Machine-learning estimates for possibly hypothetical materials (not calculations):

ML-r²SCAN+U run on Fe3 Na5 O10 Sb2 (C2, no. 5) finished: E_form = -1.75 eV/atom
ML-r2SCAN meta-GGA run on Al2 B2 Si1 (P6_3mc, no. 186) finished: E_form = 0.02 eV/atom
ML-r²SCAN+rVV10 run on InGe3Bi9Pd15 (P-3m1) finished: E_form = -0.28 eV/atom
ML-r²SCAN+rVV10 run on Hg1 N1 Sb1 (R3m, no. 160) finished: E_form = 0.22 eV/atom
ML-r2SCAN meta-GGA run on Cs2 H27 K1 Mg3 Re3 (Pnma, no. 62) finished: E_form = -0.21 eV/atom
ML-r²SCAN+rVV10 run on Ac5 Sr1 Te8 (I-4, no. 82) finished: E_form = -1.93 eV/atom
ML-r²SCAN+rVV10 run on Ba3 S7 Sb2 (C2/c, no. 15) finished: E_form = -1.45 eV/atom
ML-r²SCAN+rVV10 run on Mg3SnTe4 (Cmmm) finished: E_form = -0.79 eV/atom
ML-r2SCAN meta-GGA run on As4 Be3 Sc6 Tl5 (P-1, no. 2) finished: E_form = -0.69 eV/atom
ML-r2SCAN meta-GGA run on K2 Na1 Np1 O4 (P2/m, no. 10) finished: E_form = -2.49 eV/atom
ML-r2SCAN meta-GGA run on Cu2 Sr1 Zr1 (Fm-3m, no. 225) finished: E_form = 0.10 eV/atom
ML-r²SCAN+U run on Mg2 O7 Rb2 (Fd-3m, no. 227) finished: E_form = -1.26 eV/atom